Be5Au on H-terminated diamond(111); ML-r2SCAN; interface energy: 0.43 J/m²
HfPd3 on ZnTe(001); ML-r2SCAN; interface energy: 1.15 J/m²
Ti2Ga/4H-SiC (0001); ML-r2SCAN; interface energy: 1.21 J/m²
TiSb2/InP (110); ML-r2SCAN; interface energy: 0.80 J/m²
Pt3Sn on InP(110); ML-r2SCAN; interface energy: 0.08 J/m²
YB2/InAs (001); ML-r2SCAN; interface energy: 0.22 J/m²
Nb3Au/GaAs (110); ML-r2SCAN; interface energy: 0.71 J/m²
TiNi3/AlAs (110); ML-r2SCAN; interface energy: 1.18 J/m²
Ni3Si/O-terminated diamond (001); ML-r2SCAN; interface energy: -0.92 J/m²
Zr5Si3/β-Ga2O3 (010); ML-r2SCAN; interface energy: -0.69 J/m²
Ti3Cu4/BeTe (001); ML-r2SCAN; interface energy: 0.40 J/m²
NbPd3 on Si(001); ML-r2SCAN; interface energy: -0.11 J/m²
TaPt2/CdS (0001); ML-r2SCAN; interface energy: 1.18 J/m²
ErBi/AlGaN2 (000-1); ML-r2SCAN; interface energy: 0.62 J/m²
Os on AlGaAs2(001); ML-r2SCAN; interface energy: 2.01 J/m²
MoAl5/BeTe (110); ML-r2SCAN; interface energy: 1.18 J/m²
RuGa/CdSe (0001); ML-r2SCAN; interface energy: 0.69 J/m²
SrVO3/GaN (0001); ML-r2SCAN; interface energy: 0.16 J/m²
YIr2/Si (111), with interfacial N; ML-r2SCAN; interface energy: -0.63 J/m²
Ti3Ir/CdZnTe2 (001); ML-r2SCAN; interface energy: 0.35 J/m²
Mo on GaSb(001); ML-r2SCAN; interface energy: 1.25 J/m²
NbB2/InAlAs2 (110); ML-r2SCAN; interface energy: 1.38 J/m²
ZrNi3/CdS (0001); ML-r2SCAN; interface energy: 0.11 J/m²
Pd2Ge on BeTe(001); ML-r2SCAN; interface energy: 1.04 J/m²